Estimates from a network trained on simulations for materials that may not exist (not calculations)

P-4m2 Si3Ge(110) [diamond structure (100)] on Fd-3m MgIn2S4(100)
functional: ML-r²SCAN+rVV10 with HSE06 band edges
band offset VBM(Si3Ge) − VBM(MgIn2S4): 1.89 eV

film of BP(110) on TlBr(110), lattice match 3
functional: ML-r²SCAN+rVV10 with HSE06 band edges
band offset VBM(BP) − VBM(TlBr): 0.93 eV

P63mc ZnS(0001)A [4H polytype] on Fd-3m Si(111)
functional: ML-r²SCAN+rVV10 with HSE06 band edges
band offset VBM(ZnS) − VBM(Si): -1.27 eV

film of KBiS2(10-14) on CuInSe2(101)
functional: ML-r²SCAN+rVV10 with HSE06 band edges
band offset VBM(KBiS2) − VBM(CuInSe2): -0.81 eV

Fm-3m Na2Te(111) on P63mc AlN(11-20)
functional: ML-r²SCAN+rVV10 with HSE06 band edges
band offset VBM(Na2Te) − VBM(AlN): 1.35 eV

film of YI3(0001) on MgO(100)
functional: ML-r²SCAN+rVV10 with HSE06 band edges
band offset VBM(YI3) − VBM(MgO): -0.48 eV

film of BaGeF6(01-12) on Bi2Al4O9(100), lattice match 2
functional: ML-r²SCAN+rVV10 with HSE06 band edges
band offset VBM(BaGeF6) − VBM(Bi2Al4O9): -4.67 eV

film of B6P(01-12) on orthorhombic CaSnO3(010)
functional: ML-r²SCAN+rVV10 with HSE06 band edges
band offset VBM(B6P) − VBM(CaSnO3): 2.20 eV

film of Cu2ZnSiTe4(110) on BeTe(110)
functional: ML-r²SCAN+rVV10 with HSE06 band edges
band offset VBM(Cu2ZnSiTe4) − VBM(BeTe): 0.30 eV

Fm-3m NaI(100) on P-3m1 La2O3(0001), fit 2
functional: ML-r²SCAN+rVV10 with HSE06 band edges
band offset VBM(NaI) − VBM(La2O3): 0.42 eV

R-3m CsICl2(10-11) on P-43m Cu3VS4(100)
functional: ML-r²SCAN+rVV10 with HSE06 band edges
band offset VBM(CsICl2) − VBM(Cu3VS4): -1.11 eV

film of SrZn2P2(0001) on KInTe2(110), lattice match 2
functional: ML-r²SCAN+rVV10 with HSE06 band edges
band offset VBM(SrZn2P2) − VBM(KInTe2): 0.32 eV

film of SrIn2P2(0001) on TiO2(100) (P4_2/mnm), lattice match 2
functional: ML-r²SCAN+rVV10 with HSE06 band edges
band offset VBM(SrIn2P2) − VBM(TiO2): 2.83 eV

film of SrGa2Te4(010) on CuAlTe2(110)
functional: ML-r²SCAN+rVV10 with HSE06 band edges
band offset VBM(SrGa2Te4) − VBM(CuAlTe2): -0.17 eV

film of cubic ZrO2(110) on t-ZrO2(001)
functional: ML-r²SCAN+rVV10 with HSE06 band edges
band offset VBM(film) − VBM(substrate): 0.73 eV

R-3m NaYS2(0001) on R-3m KSmS2(10-11), fit 2
functional: ML-r²SCAN+rVV10 with HSE06 band edges
remark: 4f levels left out
band offset VBM(NaYS2) − VBM(KSmS2): 0.40 eV

film of PtF4(010) on CaPtF6(01-12), lattice match 3
functional: ML-r²SCAN+rVV10 with HSE06 band edges
band offset VBM(PtF4) − VBM(CaPtF6): -0.22 eV

film of MgS(100) on CuGaSe2(101)
functional: ML-r²SCAN+rVV10 with HSE06 band edges
band offset VBM(MgS) − VBM(CuGaSe2): -1.19 eV

film of Cu2ZnGeTe4(001) on orthorhombic PbTiO3(011)
functional: ML-r²SCAN+rVV10 with HSE06 band edges
band offset VBM(Cu2ZnGeTe4) − VBM(PbTiO3): 1.83 eV

film of Cu2GeS3(010) on TiNb3O6(11-20)
functional: ML-r²SCAN+rVV10 with HSE06 band edges
band offset VBM(Cu2GeS3) − VBM(TiNb3O6): 0.24 eV

film of TiO2(101) (I4_1/amd) on GaPO4(0001)
functional: ML-r²SCAN+rVV10 with HSE06 band edges
band offset VBM(TiO2) − VBM(GaPO4): 0.45 eV

Fd-3m C(110) on I-42d CuInS2(110)
functional: ML-r²SCAN+rVV10 with HSE06 band edges
band offset VBM(C) − VBM(CuInS2): -0.36 eV

film of Ga2AsP(001) [zincblende (100)] on Cu2O(110)
functional: ML-r²SCAN+rVV10 with HSE06 band edges
band offset VBM(Ga2AsP) − VBM(Cu2O): 0.48 eV

film of Ba4Sb2O(001) on Bi2S3(100)
functional: ML-r²SCAN+rVV10 with HSE06 band edges
band offset VBM(Ba4Sb2O) − VBM(Bi2S3): 1.81 eV

film of Rb2PtS2(011) on BaPbO3(121)
functional: ML-r²SCAN+rVV10 with HSE06 band edges
band offset VBM(Rb2PtS2) − VBM(BaPbO3): 0.76 eV

R-3m Bi2GeTe4(0001) on I-42d CuGaS2(101)
functional: ML-r²SCAN+rVV10 with HSE06 band edges
band offset VBM(Bi2GeTe4) − VBM(CuGaS2): 0.17 eV

film of BaTiSi3O9(0001) on Bi2Se3(0001)
functional: ML-r²SCAN+rVV10 with HSE06 band edges
band offset VBM(BaTiSi3O9) − VBM(Bi2Se3): -2.35 eV

film of NaBr(100) on Si3Ge(112) [diamond structure (110)]
functional: ML-r²SCAN+rVV10 with HSE06 band edges
band offset VBM(NaBr) − VBM(Si3Ge): -2.73 eV

film of CdTe(110) on Si(110), lattice match 3
functional: ML-r²SCAN+rVV10 with HSE06 band edges
band offset VBM(CdTe) − VBM(Si): -0.63 eV

R-3m B6O(0001) on C2/m SrBi2O4(100)
functional: ML-r²SCAN+rVV10 with HSE06 band edges
band offset VBM(B6O) − VBM(SrBi2O4): 0.32 eV

film of Ar(100) on Ba3TiS5(001)
functional: ML-r²SCAN+rVV10 with HSE06 band edges
band offset VBM(Ar) − VBM(Ba3TiS5): -6.55 eV

film of Ca4Bi2O(001) on AgAlTe2(110)
functional: ML-r²SCAN+rVV10 with HSE06 band edges
band offset VBM(Ca4Bi2O) − VBM(AgAlTe2): 1.02 eV